ML estimates for known or invented materials (not calculations)

## La$_{2}$Gd$_{3}$W$_{5}$Se$_{8}$O$_{12}$(100) surface in P4/mmm, tetragonal, from the bulk band edges
ML-r²SCAN+U results
ionization potential: 4.6 eV

## BaCF(110) surface in C2/m, monoclinic, from the bulk band edges
ML-r²SCAN+rVV10 results
ionization potential: 4.9 eV

## Sr2GaTaO6 in C2/m, (31-1) surface, from the bulk band edges
ML-HSE06 results
ionization potential: 7.7 eV

## paraelectric tin thiohypodiphosphate(110) surface, from the bulk band edges
ML-r²SCAN+rVV10 results
ionization potential: 5.9 eV

## MgF2 in P42/mnm, (110) surface, from the bulk band edges
ML-HSE06 results
ionization potential: 11.2 eV

## B$_{2}$SO$_{6}$(001) surface in P2$_{1}$/c, monoclinic, from the bulk band edges
ML-r²SCAN+rVV10 results
ionization potential: 9.2 eV

## SnIF(100) surface in Pnma, orthorhombic, from the bulk band edges
ML-HSE06 results
ionization potential: 6.0 eV

## Ag$_{8}$Ge$_{4}$Te$_{8}$SeS$_{3}$(110) surface in Cmc2$_{1}$, orthorhombic, from the bulk band edges
ML-HSE06 results
ionization potential: 5.5 eV